Estimates, from a fitted model

Columns: ML-estimated formation enthalpy [eV per atom]; ML-estimated volume per atom [Å³]
LuAl₅, -0.28 18.55
CsSrCuBr2Cl3, -1.86 30.7
Na₂PbO₃, -1.49 12.94
Ru₂N₃, 0.22 9.73
Br₂O₅, 0.03 15.94
Sb₂C, 0.43 20.7
CO4Se, -1.02 13.07
Ga₃Ge, -0.06 19.66
Cu₂FePbSe₄, -0.32 23.6
Be₂TlCl₅, -1.57 24.7
Co₀.₁₂Zn₀.₈₈O, -1.74 11.86
LuO, -3.09 13.05
BiP, -0.02 25.9
CsNaH₄WO₆, -1.68 13.82
CeTi₂Te₆, -0.98 28.5
K2CdRe3O8, -1.76 13.18